Formula	Symmetry	System	Method	Variation of the total magnetic moment [μ_B]
BaSr2ZnSi2O8	P-3m1	neutral Si vacancy, Si-rich	ML-r²SCAN	0.00
La2CuAl7	P4mm	neutral Cu vacancy, Cu-rich	ML-r²SCAN	0.00
Y4CoCu3	P4/mmm	neutral Y vacancy, Y-rich	ML-r²SCAN	0.15
Sc2VAl	Fm-3m	neutral Al vacancy, Al-rich	ML-r²SCAN	0.03
Mn2Ru3	P4132	neutral Mn vacancy, Mn-rich	ML-r²SCAN	3.68
SrCd4S5	R3m	neutral Sr vacancy, Sr-rich	ML-r2SCAN+rVV10	0.01
BaMnF6	R-3	neutral Ba vacancy, Ba-rich	ML-r²SCAN	-0.59
Al4SiO4	P63mc	neutral Al vacancy, Al-rich	ML-r²SCAN	0.46